crystal & space group & theory & bulk resistivity at room temperature [μΩ-cm] \\
\hline
orthorhombic barium cobalt germanide BaCo$_2$Ge & Pmmn & ML-r²SCAN & 37.7 \\
hexagonal DyCu2Ga3 & P6/mmm, #191 & ML-r²SCAN & 17.3 \\
monoclinic tantalum cobalt boride TaCoB & P2$_1$/m & ML-PBEsol & 50 \\
antiperovskite La$_3$PbC & - & ML-r²SCAN & 85 \\
hexagonal Lu-Pt-Al compound LuPtAl & P-62m & ML-PBEsol + SOC & 31.9 \\
rhombohedral V$_{12}$Si$_3$Ir$_6$Pt$_4$Rh$_3$ & R3m & ML-PBEsol & 82 \\
cubic iron aluminum germanide Fe$_3$Al$_3$Ge$_4$ & Im-3m & ML-PBEsol & 74 \\
tetragonal tantalum aluminum silicide Ta$_2$AlSi$_3$ & I4/m & ML-r²SCAN & 27.9 \\